{"compound": "intermetallic Y₆Ni₂Pt", "space_group": "Immm", "method": "ML-r²SCAN", "bulk/shear modulus ratio": 2.8}
{"compound": "intermetallic Co₂TaCu", "space_group": "Fm3̄m", "method": "ML-r²SCAN", "d(log moment)/d(log volume)": 2.2}
{"compound": "cesium sodium thallium arsenide (Cs₂NaTlAs₂)", "space_group": "Ibam", "method": "ML-r2SCAN shifted to the HSE06 gap + SOC", "absorption coefficient at 589 nm from direct transitions [per μm]": 19}
{"compound": "copper scandium oxide (Cu₂Sc₂O₅)", "space_group": "Pnma", "method": "ML-r²SCAN", "below-gap reflectance": 0.16}